Surrogate-model predictions

Formula, Method, Remark, W_sep [J/m^2]
cubic FeCo(110) deposited on hexagonal Ru(10-11), ML-predicted r2SCAN+rVV10, -, 5.01
Pm-3n Nb3Te(100) on Fm-3m ZrN(100), ML-predicted r2SCAN+rVV10, -, 2.68
tetragonal Zr5Te4(100) deposited on cubic HfN(100), ML-predicted r2SCAN+rVV10, -, 0.77
W(111) (Im-3m) deposited on cubic Pd3Sn(111), ML-predicted r2SCAN+rVV10, -, 3.68
P63/mmc Mg(0001) on F-43m GaAs(111)B, ML-predicted r2SCAN+rVV10, this method failed a lab check: work of separation, 1.28
cubic InP(110) deposited on cubic CsH(100), ML-predicted r2SCAN+rVV10, -, 0.58
AgMg(110) on top of shcherbinaite-type V2O5(001), ML-predicted r2SCAN+rVV10, this method failed a lab check: a work of adhesion's change between two substrates, 2.02
cubic RuAl(100) deposited on orthorhombic Sb2Se3(100), ML-predicted r2SCAN+rVV10, this method failed a lab check: work of separation, 3.05
tetragonal TaNi2(001) deposited on cubic PdSb2(100), ML-predicted r2SCAN+rVV10, -, 2.84
hexagonal WSe2(0001) deposited on trigonal Pd3P2S8(0001), ML-predicted r2SCAN+rVV10, -, 0.16
cubic SrTiO3(100) deposited on tetragonal ZnSnP2(100), ML-predicted r2SCAN+rVV10, -, 0.59
Fm-3m Pt(110) on Pnma LaInO3(100), ML-predicted r2SCAN+rVV10, this method failed a lab check: work of separation, 2.07
P63/mmc ScTe(10-10) on Fm-3m Ir(100), ML-predicted r2SCAN+rVV10, -, 2.65
hexagonal AlN(0001)A deposited on rhombohedral NiBr2(0001), ML-predicted r2SCAN+rVV10, -, 0.32
orthorhombic Co2Si(100) deposited on hexagonal Cr2AlC(0001), ML-predicted r2SCAN+rVV10, -, 5.16
cubic Nb3Al2C(110) deposited on cubic HoHg(110), ML-predicted r2SCAN+rVV10, -, 2.86